Surrogate-model predictions

With ML-predicted r2SCAN+rVV10, we obtain for γ′-Cu₃Al(001) grown on wurtzite CuI(10-10) (remark: this method failed a lab check: work of separation) an interface separation energy of 1.1 J m-2.
Calculations on rhombohedral Ti₈C₅(0001) grown on B₂₇-TiB(101) with ML-predicted r2SCAN+rVV10 yield an interface separation energy of 4.54 J m-2.
With ML-predicted r2SCAN+rVV10, we obtain for cubic Co₂MnGa(100) grown on cubic MnSe(100) (remark: this method failed a lab check: work of separation) an interface separation energy of 2.02 J m-2.
Calculations on rhombohedral YI₃(0001) grown on trigonal MgCl₂(0001) with ML-predicted r2SCAN+rVV10 yield an interface separation energy of 0.17 J m-2.